## VPd15Al4 (Fmm2)
ML-r2SCAN, from the Fermi surface results
mean intraband plasma frequency: 2.9 eV

## CaAl3 (Pmmn)
ML-r²SCAN results
ω_p: 4.7 eV

## CaHf6Zr2Pd4Pb3 (Fmmm)
ML-r²SCAN results
ω_p: 2.5 eV

## PdAg2Si (I41/amd)
ML-r²SCAN results
ω_p: 5.1 eV

## TiPd5Fe4 (P4/mmm)
ML-r²SCAN results
ω_p: 4.9 eV

## ScRu9P2 (P4/mmm)
ML-r²SCAN results
ω_p: 4.3 eV

## Sc2Au4Ga (P31m)
ML-r²SCAN results
ω_p: 3.5 eV

## Au8In2Sb (Immm)
ML-r²SCAN results
ω_p: 5.7 eV

## Pd6Cu3Ag2 (R-3m)
ML-r²SCAN results
ω_p: 5.5 eV

## CaAgSb3 (I4mm)
ML-r²SCAN results
ω_p: 5.3 eV

## Hf6ZrTa2Bi3 (P4/mmm)
ML-r²SCAN results
ω_p: 3.4 eV

## ScCu16Au6 (I4/mmm)
ML-r²SCAN results
ω_p: 5.2 eV

## Ce2CuGe2 (C2/m)
ML-r²SCAN results
ω_p: 1.3 eV

## BaLa3Al4Fe16 (I212121)
ML-r²SCAN results
ω_p: 2.4 eV

## MgCr2Pd8 (C2/m)
ML-r²SCAN results
ω_p: 2.4 eV

## ScTiCuZn (F-43m)
ML-r²SCAN results
ω_p: 3.3 eV

## Sc3Al2Zn10Ru9 (I-4m2)
ML-r²SCAN results
ω_p: 2.4 eV

## AlCr4InGaGeC2 (P4/nmm)
ML-r²SCAN results
ω_p: 2.6 eV

## CaY5Ag4 (P4/mmm)
ML-r²SCAN results
ω_p: 3.4 eV

## La2Ag2Au (Amm2)
ML-r²SCAN results
ω_p: 3.5 eV

## NdCoSn (P-62m)
ML-r²SCAN results
ω_p: 1.6 eV

## Rh2Zn5 (P63/mmc)
ML-r²SCAN results
ω_p: 4.5 eV

## La2HgAgAl (P21/m)
ML-r²SCAN results
ω_p: 2.4 eV

## LaNiGa2 (R-3m)
ML-r²SCAN results
ω_p: 4.1 eV